Zn12TiSi5O24 (P1); ML-DFT (r2SCAN); formation energy -2.26 eV/atom
a-GeAsTeSe (atomic ratio Ge:As:Te:Se = 6:16:14:64); ML-r2SCAN+D3 (remark: a learned potential made the glass); estimated gap without tail states 1.46 eV
Ag2Sb4Au4Se7 (P312); ML-r2SCAN+rVV10; formation energy -0.11 eV/atom
BaSc2S4 (Immm); ML-r2SCAN+rVV10; estimated band gap 1.37 eV
Bi2W2O9 (Pbcn), Sb on W's site, in the growth that favours it most; ML-r2SCAN with HSE06 band edges (remark: further charges may be stable); formation energy with Fermi level in mid gap 0.44 eV
C7H10N2O (Pca21), (010) slab, from the bulk band edges; ML-hybrid DFT (HSE06); ionization potential 5.73 eV
Y3W(PO4)4 (P1), (1-10) slab, from the bulk band edges; ML-DFT (r2SCAN); ionization potential 5.22 eV
LiZn2InTe4 (P-1), interstitial H; an ML model of the study of a defect (r2SCAN, against HSE06's band edges) (remark: further charges may be stable); defect's formation energy in mid-gap, under the growth that favours it 1.90 eV
AcThBiMo2O8 (Imm2); ML-DFT (r2SCAN); shear modulus 71 GPa
junction between InGaAs (In fraction 0.3125) and AlAsP (P fraction 0.625) grown on In0.7Al0.3As(001); ML-HSE06+SOC (remark: this method failed a lab check); electron barrier from the first layer into the second 0.40 eV
Nb3Pd2 (I4/mmm), (107) slab; ML-DFT (PBEsol); work function 4.32 eV
junction between InAlP (In fraction 0.6875) and InGaAs (In fraction 0.5) grown on InP(110); ML-HSE06+SOC (remark: this method failed a lab check); hole barrier from the first layer into the second -0.51 eV
cubic xenon(111)/monoclinic niobium pentoxide (100) stack; ML-r2SCAN+rVV10 with HSE06 band edges; valence offset (film less substrate) 0.66 eV
Ca8Te2Se3O3 (Pm), (001) surface, from the bulk band edges; ML-r2SCAN+rVV10; ionization potential 4.46 eV
LaCr4Pt2 (Cm); ML-DFT (r2SCAN); formation energy -0.34 eV/atom
Pd5Al3 (Cmmm), Al and Pd on each other's sites, charge: 0; ML-DFT (r2SCAN); energy to exchange two nearby atoms 1.13 eV
fcc Mg, dilute Al solute; ML-DFT (r2SCAN); heat of solution from its element -0.05 eV
ZnIn2GeN4 (I-4), C incorporated on the N sublattice (C_N); ML-r2SCAN with HSE06 band edges (remark: further charges may be stable); transition level above valence band (+1/0) 0.29 eV
HgZnTe2 (R3m); ML-r2SCAN+rVV10; mean linear thermal expansion at 300 K 6.2 ppm/K
Ir3Ti deposited on a-SiO2; ML-DFT (r2SCAN) (remark: a learned potential made the glass; this method failed a lab check); effective work function 4.51 eV
Ti2Ta3Rh (C2/m), (100) slab; ML-DFT (r2SCAN); surface energy 2.42 J/m2
La2TaCd (Fm-3m), (210) slab; ML-DFT (r2SCAN); work function 2.96 eV
K3LiAs2O7 (C2221), (130) slab, from the bulk band edges; ML-DFT (r2SCAN); ionization potential 5.82 eV
RbCuS (Pnma), S self-interstitial (S_i); ML-hybrid DFT (HSE06) (remark: further charges may be stable); transition level above valence band (0/-1) 1.73 eV